Estimated by a model fitted to DFT

{"formula": "HfO2", "sg": "Pca21", "case": "I migration by the interstitial mechanism, polar orthorhombic, charge -1", "xc": "ML-predicted r2SCAN meta-GGA", "migration barrier [eV]": 1.14}
{"formula": "AlN", "case": "(V_Al + Fe_Al) complex", "xc": "estimated HSE06 hybrid DFT", "remark": "shallow levels aren't counted", "acceptor level (-/0) above E_v [eV]": 1.92}
{"formula": "beta-Ga2O3", "case": "(S_O + Mo_Ga) complex", "xc": "ML-predicted HSE06 hybrid DFT", "E_bind for Fermi level at the host's own trapped hole's level (energy cost of separating the pair) [eV]": -3.09}
{"formula": "bixbyite In2O3", "case": "(Be_i + Be_In) complex", "xc": "ML-estimated HSE06 hybrid DFT", "E_bind for Be_In^{-} + Be_i^{2+} → (Be_In–Be_i)^{+} (energy cost of separating the pair) [eV]": 1.78}
{"formula": "ZrO2", "sg": "P4_2/nmc", "case": "diffusion of interstitial Pd, tetragonal, 4+ charge state", "xc": "ML-HSE06 hybrid DFT", "migration barrier [eV]": 2.72}
{"formula": "tungstenite (WS2)", "sg": "P6_3/mmc", "case": "(Mn_i + As_W) complex", "xc": "ML-HSE06 hybrid DFT", "E_bind for As_W^{-} + Mn_i^{+} → (As_W–Mn_i)^{0} (energy cost of separating the pair) [eV]": 0.81}
{"formula": "TiO2", "sg": "I4_1/amd", "case": "diffusion of interstitial F, anatase, 1- charge state", "xc": "ML-predicted r2SCAN meta-GGA", "migration barrier [eV]": 0.49}
{"formula": "GaAs", "case": "(La_Ga + F_As) complex", "xc": "surrogate HSE06 hybrid DFT", "remark": "shallow levels aren't counted", "transition level (2-/0) above E_v [eV]": 1.26}